Neural-network predictions for real and hypothetical materials

BaMo4O8(AsO4)2 [I-42m], O vacancy by ML-HSE06 (remark: further charges may be stable) -> acceptor ionization energy (0/-) 2.8 eV